# Values estimated by a neural network for possibly hypothetical materials (not calculations)

Compound, Symmetry, System, Functional, E_surf [J/m2]
orthorhombic GaZr₃C, No. 63, (130) slab, ML-r2SCAN, 1.84
orthorhombic MgRaCl₂F₂, No. 36, (100) slab, ML-r2SCAN, 0.32
hexagonal Rh₂Ag₅, No. 194, (213̄0) slab, ML-r2SCAN, 1.25
In3Se2S, Imm2, (100) surface, ML-r2SCAN, 0.24